Values estimated by a neural network for materials that may not exist (not calculations)

amorphous tungsten-iridium-gold (61 at.% W, 28 at.% Ir and 11 at.% Au) was studied in ML-DFT (r2SCAN) (remark: a learned potential made the glass; the modulus is about 15% above a fully relaxed glass's), where its elastic modulus equals 197 GPa.

amorphous Si59Ba23Ni18 oxynitride with 36% N was studied in ML-r²SCAN+rVV10 (remark: a learned potential made the glass), where its elastic modulus equals 82 GPa.

amorphous In25Ga13.7Zn1.6O59.7 was studied in ML-r²SCAN+rVV10 (remark: a learned potential made the glass), where its elastic modulus equals 110 GPa.

Within ML-r²SCAN+rVV10, amorphous Ti57Nb23W20 oxide (remark: a learned potential made the glass) is found to have an elastic modulus of 79 GPa.

amorphous Al46Zr22Mg18Li14 oxide was studied in ML-r²SCAN+rVV10 (remark: a learned potential made the glass), where its elastic modulus equals 127 GPa.

amorphous copper-iron-phosphorus (45 at.% Cu, 37 at.% Fe and 18 at.% P) was studied in ML-DFT (r2SCAN) (remark: a learned potential made the glass; the modulus is about 15% above a fully relaxed glass's), where its elastic modulus equals 111 GPa.

Within ML-r²SCAN+rVV10, amorphous SiCN:H (22 at.% Si, 18 at.% C, 8 at.% N and 52 at.% H, 2.214 g/cc) (remark: a learned potential made the glass) is found to have an elastic modulus of 120 GPa.

amorphous La38Hf36Mg26 oxide was studied in ML-r²SCAN+rVV10 (remark: a learned potential made the glass), where its elastic modulus equals 108 GPa.